Compound & Space group & Theory & Static k value \\
\hline
In2CrO5 & Pnma & ML-r2SCAN+U & 20.5 \\
monoclinic Be1 Na2 O4 Si1 & Pm, No. 6 & ML-r²SCAN & 6.25 \\
BaCdP4O12 & Pnn2 & ML-r²SCAN & 6.7 \\
rhombohedral CaMgPd₃O₈ (calcium magnesium palladium oxide) & R-3m, No. 166 & ML-r2SCAN+U and HSE06 & 9.1 \\
AgHfO(PO4) & C2/c & ML-r²SCAN & 17.8 \\
monoclinic Au1 O4 Te1 & C2/c, No. 15 & ML-PBEsol+U & 11.6 \\
triclinic Ge1 La2 O8 W1 & P-1, No. 2 & ML-r²SCAN & 18.7 \\
Ga3InP4 & I-42m & ML-r²SCAN & 11.8 \\
monoclinic Mo1 S6 Se2 Tc3 & C2, No. 5 & ML-r2SCAN and r2SCAN+rVV10 & 13.3 \\
orthorhombic O6 Te1 W1 & Aem2, No. 39 & ML-r²SCAN & 27.9 \\
monoclinic Ba2 C1 Cr2 O12 P1 Ra2 & P2₁/m, No. 11 & ML-r2SCAN, with PBEsol+U's ε∞ & 13.9 \\
orthorhombic Al3 Mg1 N5 Si1 & Pmn2₁, No. 31 & ML-r²SCAN & 8.2 \\